Surrogate-model predictions

4H-SiC, Ag-for-Si substitution adjacent to a Be-for-Si substitution (Ag_Si–Be_Si) | surrogate HSE06 | association energy for Fermi level at the valence band maximum (isolated defects minus complex): 0.91 eV
Si, substitutional Pd impurity adjacent to a Ni interstitial (Pd_Si–Ni_i) | ML-predicted HSE06 | association energy for neutral pair from neutral constituents (isolated defects minus complex): 0.5 eV
2H-WSe2 [P63/mmc], Hf on W's site next to Ta on W's site | ML-estimated HSE06 | association energy for neutral pair from neutral constituents (isolated defects minus complex): 0.13 eV
HfZrO4 [Pc], As-for-Hf substitution adjacent to a Zn-for-Hf substitution (As_Hf–Zn_Hf), compositionally ordered alloy | ML-estimated HSE06 | association energy for Fermi level at the conduction band minimum (isolated defects minus complex): -0.5 eV
α-Al2O3 [R-3c], S-for-O substitution adjacent to a Ti-for-Al substitution (S_O–Ti_Al) | ML-predicted HSE06 | association energy for (S_O–Ti_Al)^{1+} from S_O^{0} + Ti_Al^{1+} (isolated defects minus complex): 0.36 eV
Ge, substitutional As impurity adjacent to a Li interstitial (As_Ge–Li_i) | ML-HSE06 | association energy for neutral pair from neutral constituents (isolated defects minus complex): 0.05 eV
β-Si3N4, As-for-N substitution adjacent to a Sn-for-Si substitution (As_N–Sn_Si) | ML-estimated HSE06 | association energy for Fermi level at the conduction band minimum (isolated defects minus complex): 0.45 eV
Si2N2O [Cmc21], Cl-for-O substitution adjacent to a Na interstitial (Cl_O–Na_i) | ML-predicted HSE06 | association energy for neutral pair from neutral constituents (isolated defects minus complex): 3.19 eV
monoclinic ZrO2 [P21/c], P on O's site next to a vacancy of O | ML-HSE06 | association energy for (P_O–V_O)^{1+} from P_O^{1-} + V_O^{2+} (isolated defects minus complex): 1.46 eV
wurtzite ZnO [P63mc], Ag on Zn's site next to interstitial Co | surrogate HSE06 | association energy for Fermi level in the middle of the gap (isolated defects minus complex): 1.53 eV
GaSb, B-for-Ga substitution adjacent to a C interstitial (B_Ga–C_i) | estimated HSE06 | association energy for Fermi level in the middle of the gap (isolated defects minus complex): 0.74 eV
MgO [Fm-3m], vacancy of Mg next to interstitial F | ML-HSE06 | association energy for (V_Mg–F_i)^{0} from V_Mg^{0} + F_i^{0} (isolated defects minus complex): 2.83 eV
m-HfO2, Ag-for-Hf substitution adjacent to a Si-for-Hf substitution (Ag_Hf–Si_Hf) | ML-predicted HSE06 | association energy for (Ag_Hf–Si_Hf)^{0} from Ag_Hf^{0} + Si_Hf^{0} (isolated defects minus complex): 1.13 eV
AlN, N monovacancy adjacent to a Na interstitial (V_N–Na_i) | ML-HSE06 | association energy for neutral pair from neutral constituents (isolated defects minus complex): 2.86 eV
beta-Ga2O3 [C2/m], C-for-Ga substitution adjacent to a Mg-for-Ga substitution (C_Ga–Mg_Ga) | ML-HSE06 | association energy for (C_Ga–Mg_Ga)^{0} from C_Ga^{1+} + Mg_Ga^{1-} (isolated defects minus complex): 0.7 eV
zinc blende SiGe, B-for-Ge substitution adjacent to a vanadium interstitial, compositionally ordered alloy | surrogate HSE06 | association energy for (B_Ge–vanadium_i)^{1+} from B_Ge^{1-} + vanadium_i^{2+} (isolated defects minus complex): 0.82 eV
CuAu-I ordered InGaAs2 [P-4m2], C on In's site next to Si on Ga's site, an ordered alloy | ML-HSE06 | association energy for neutral pair from neutral constituents (isolated defects minus complex): -0.14 eV
GaN, Zr-for-Ga substitution adjacent to a Be interstitial (Zr_Ga–Be_i) | surrogate HSE06 | association energy for neutral pair from neutral constituents (isolated defects minus complex): -0.08 eV
molybdenite (MoS2) [P63/mmc], Sb-for-Mo substitution adjacent to a Mo monovacancy (Sb_Mo–V_Mo) | surrogate HSE06 | association energy for (Sb_Mo–V_Mo)^{2-} from Sb_Mo^{1-} + V_Mo^{1-} (isolated defects minus complex): 0.01 eV
diamond (C), substitutional N impurity adjacent to a substitutional Sc impurity (N_C–Sc_C) | estimated HSE06 | association energy for neutral pair from neutral constituents (isolated defects minus complex): 5.29 eV
hexagonal BN, Cl-for-N substitution adjacent to a Cl-for-N substitution (Cl_N–Cl_N) | estimated HSE06 | association energy for (Cl_N–Cl_N)^{1-} from Cl_N^{1-} + Cl_N^{0} (isolated defects minus complex): 1.36 eV
zinc blende ZnS, Ga-for-Zn substitution adjacent to a Te-for-S substitution (Ga_Zn–Te_S) | surrogate HSE06 | association energy for (Ga_Zn–Te_S)^{1+} from Ga_Zn^{1+} + Te_S^{0} (isolated defects minus complex): 0.19 eV
α-quartz SiO2 [P3221], Nb-for-Si substitution adjacent to a C interstitial (Nb_Si–C_i) | surrogate HSE06 | association energy for neutral pair from neutral constituents (isolated defects minus complex): 1.9 eV
GaAs, N-for-As substitution adjacent to a Ta-for-Ga substitution (N_As–Ta_Ga) | estimated HSE06 | association energy for (N_As–Ta_Ga)^{1+} from N_As^{0} + Ta_Ga^{1+} (isolated defects minus complex): 0.21 eV
InGaZnO4 [P2/m], Ca-for-Ga substitution adjacent to a Ca-for-Ga substitution (Ca_Ga–Ca_Ga), compositionally ordered alloy | estimated HSE06 | association energy for (Ca_Ga–Ca_Ga)^{0} from Ca_Ga^{0} + Ca_Ga^{0} (isolated defects minus complex): 0.34 eV
tetragonal SrTiO3, Re-for-Sr substitution adjacent to a Zr-for-Ti substitution (Re_Sr–Zr_Ti) | estimated HSE06 | association energy for (Re_Sr–Zr_Ti)^{3+} from Re_Sr^{3+} + Zr_Ti^{0} (isolated defects minus complex): 0.07 eV
rutile SnO2, Ag-for-Sn substitution adjacent to a B-for-Sn substitution (Ag_Sn–B_Sn) | estimated HSE06 | association energy for (Ag_Sn–B_Sn)^{4-} from Ag_Sn^{3-} + B_Sn^{1-} (isolated defects minus complex): -0.63 eV
hexagonal La2O3, C-for-La substitution adjacent to a Cd-for-La substitution (C_La–Cd_La) | surrogate HSE06 | association energy for neutral pair from neutral constituents (isolated defects minus complex): 4.63 eV
quartz-type GeO2, S-for-O substitution adjacent to a Cr interstitial (S_O–Cr_i) | ML-HSE06 | association energy for neutral pair from neutral constituents (isolated defects minus complex): 0.46 eV
zircon (ZrSiO4), Lu-for-Si substitution adjacent to a Zn-for-Zr substitution (Lu_Si–Zn_Zr) | estimated HSE06 | association energy for neutral pair from neutral constituents (isolated defects minus complex): 1.51 eV
2H-WS2 [P63/mmc], K-for-W substitution adjacent to a Ti-for-W substitution (K_W–Ti_W) | ML-HSE06 | association energy for Fermi level at the conduction band minimum (isolated defects minus complex): -1.27 eV
C-type Y2O3, B-for-Y substitution adjacent to a K interstitial (B_Y–K_i) | ML-HSE06 | association energy for (B_Y–K_i)^{1-} from B_Y^{2-} + K_i^{1+} (isolated defects minus complex): 1.52 eV